Rough figures, taken from calculations and perturbed at random.

Turning to Al on Hf's site next to La on Hf's site in HfO2 (Pca21) (remark: the host may rearrange around Al_Hf–La_Hf(0)), the approximate HSE06 hybrid DFT (0/2−) CTL above the VBM amounts to 1.55 eV.
For the metastable (3+/2+) CTL below the CBM of the N$_{O}$-Si$_{Ge}$ associate in rutile GeO$_2$ (P4$_2$/mnm, No. 136), approximate HSE06 hybrid DFT yields 2.46 eV.
The approximate HSE06 hybrid DFT number for the binding energy (neutral defects, positive if bound) of Si on C's site next to Si on C's site in C (Fd-3m) is about -2.49 eV.
Checked the approximate HSE06 hybrid DFT metastable (+/0) CTL below the CBM for the Si$_{Y}$-Si$_{Y}$ associate in cubic Y$_2$O$_3$ (remark: the host may rearrange around Si_Y–Si_Y(0)) and got 1.49 eV.
The approximate HSE06 hybrid DFT data give the (4+/2+) CTL above the VBM for the C$_{O}$ defect in tetragonal rutile SnO$_2$ (remark: C_O(+4) may not be converged; the host may rearrange around C_O(+4)) as about 1.75 eV.
For a P6$_3$/mmc zirconium(10$\bar{1}$0)/I4$_1$md tantalum arsenide (101) stack, approximate r2SCAN+rVV10 gives the work of separation per unit area as about 3.65 J/m^2.
The approximate r2SCAN meta-GGA value of the metastable (3+/2+) CTL above the VBM for N on O's site next to Sn on Hf's site in monoclinic HfO2 (P21/c) is 0.24 eV.
Checked the approximate HSE06 hybrid DFT metastable (4+/3+) CTL above the VBM for the N$_{O}$ defect in monoclinic HfO$_2$ (P2$_1$/c, No. 14) and got about 1.5 eV.
System: niobium(110) deposited on lithium aluminate (100); functional: approximate r2SCAN+rVV10 with HSE06 band edges; E$_c$ − E$_F$ at the interface: about 1.58 eV.
Property: binding energy (neutral defects, positive if bound); system: the F$_{O}$-F$_{O}$ associate in α-BeO; approximate HSE06 hybrid DFT value: 2.62 eV.
For Ta migration by the vacancy mechanism in Au (Fm-3m, fcc, on Au's site, paired with a vacancy of Au), the approximate r2SCAN meta-GGA E$_f$^vac is 0.45 eV.
Going by approximate HSE06 hybrid DFT, the dopant segregation energy (interface minus Ge bulk) for F as an interstitial at the interface of Ge on Si(110) (1.59×10¹⁴ per cm²) should be about -0.1 eV.
For the unrelaxed W$_{ad}$ of amorphous zirconia with a crystalline Zr$_3$AlN$_4$ overlayer (remark: a learned potential made the glass), approximate r2SCAN meta-GGA yields about 3.04 J/m^2.
For the Ta$_{Hf}$-Y$_{Hf}$ associate in ferroelectric orthorhombic HfO$_2$ (remark: some electrons of Ta_Hf–Y_Hf(-3) may be the host's own), approximate HSE06 hybrid DFT gives the metastable (2−/3−) CTL above the VBM as 5.19 eV.
As for vacancy-mediated fluorine diffusion on the oxygen sublattice in wurtzite ZnO (charge state +3) (remark: The guest and the vacancy have formal charges of one sign, so they may repel, and be kept together only by the definition; The lowest form's or the saddle's largest moves, in the smaller cell and then in HSE06, add up to over 0.8 Å, so HSE06's value is less sure), the max. E$_{TS}$ over solute jumps with approximate HSE06 hybrid DFT comes out at 0.4 eV.
Modelling O in Pd at 750 K with approximate r2SCAN meta-GGA, one finds that the ΔG$_{seg}$ at grain boundaries is -0.41 eV.
We report the approximate PBE0 binding energy ((Ge$_{Y}$-N$_{O}$)$^{•••••}$ from Ge$_{Y}^{•}$ + N$_{O}^{••••}$, positive if bound) for the Ge$_{Y}$-N$_{O}$ associate in C-type Y$_2$O$_3$ (remark: Ge_Y–N_O(+5) may not be converged) as 0.29 eV.
